## AgAlHfTe3 in P21/m
ML-HSE06 results
estimated Eg: 0.08 eV

## Ni₂O₅ScTb in P2/c, #13
ML-HSE06 results
remark: 4f levels left out
estimated Eg: 4.44 eV

## I₂S₄Sr₃ in Fm3̄m, #225
ML-HSE06 results
estimated Eg: 3.36 eV

## CuHfLuS₄ in P4₁22, #91
ML-HSE06 results
estimated Eg: 1.34 eV